Machine-learning estimates, not calculations

compound, case, theory, hopping barrier for long-range diffusion [eV]
BN, "Pt in interstitial configuration, q = +1, zinc-blende", estimated r2SCAN, 1.58